ML estimates for possibly hypothetical materials.

Calculations on CsNaB2H8 (R-3m) with ML-DFT-r2SCAN yield a distance to the next conduction band of 1.00 eV.

With ML-r2SCAN+rVV10, we obtain for PtLiRbCl6 (P312) a distance to the next conduction band of 0.03 eV.

Calculations on In2Mg2Se4S (P-3m1) with ML-r2SCAN+rVV10 yield a distance to the next conduction band of 0.68 eV.

With ML-DFT-r2SCAN, we obtain for SnCsF5 (C2/c) a distance to the next conduction band of 2.04 eV.

Calculations on GaZnAgCl6 (P-31c) with ML-DFT-r2SCAN yield a distance to the next conduction band of 0.46 eV.

With ML-r2SCAN+rVV10, we obtain for Tl2RbPS4 (P-421c) a distance to the next conduction band of 0.45 eV.

Calculations on Ba3Ca6SiTeH22 (R-3m) with ML-DFT-r2SCAN yield a distance to the next conduction band of 0.59 eV.

With ML-DFT-r2SCAN, we obtain for GdGaTeO6 (P-31c) a distance to the next conduction band of 0.43 eV.

With ML-r2SCAN+rVV10, we obtain for C12H11IO (P42mc) a distance to the next conduction band of 0.01 eV.

With ML-DFT-r2SCAN, we obtain for LiSr2NaAsP (I-42d) a distance to the next conduction band of 0.21 eV.

With ML-r2SCAN+rVV10, we obtain for CdCaSrAs2 (Cmc21) a distance to the next conduction band of 0.49 eV.

With ML-DFT-r2SCAN, we obtain for MgTh3Se3O16 (P-43m) a distance to the next conduction band of 0.39 eV.

With ML-r2SCAN+rVV10, we obtain for Be2Y3SbBr9Cl (R-3) a distance to the next conduction band of 0.04 eV.

With ML-DFT-r2SCAN, we obtain for BeNaCsH4 (P21/m) a distance to the next conduction band of 0.28 eV.

With ML-DFT-r2SCAN, we obtain for Co2TaY2SrO9 (P-3m1) a distance to the next conduction band of 0.44 eV.

With ML-DFT-r2SCAN, we obtain for Ruddlesden–Popper Ta2SrK2O7 a distance to the next conduction band of 0.05 eV.

Calculations on Ga2InTlI4 (P2/m) with ML-r2SCAN+rVV10 yield a distance to the next conduction band of 0.27 eV.

With ML-r2SCAN+rVV10, we obtain for Sc6O5F8 (Cm) a distance to the next conduction band of 0.12 eV.

Calculations on Mg2Na2TeO6 (C2/m) with ML-DFT-r2SCAN yield a distance to the next conduction band of 3.51 eV.

Calculations on C24H16Cl4I2N4O4Ru2 (P-1) with ML-r2SCAN+rVV10 yield a distance to the next conduction band of 0.07 eV.

Calculations on Zn2TiSnN4 (Pmn21) with ML-DFT-r2SCAN yield a distance to the next conduction band of 0.47 eV.

With ML-DFT-r2SCAN, we obtain for Zn7MgSe8 (C2) a distance to the next conduction band of 1.22 eV.

Calculations on K4ICl3 (Cmmm) with ML-r2SCAN+rVV10 yield a distance to the next conduction band of 1.07 eV.

Calculations on ErTlTe2 (R-3m) with ML-r2SCAN+rVV10 yield a distance to the next conduction band of 0.45 eV.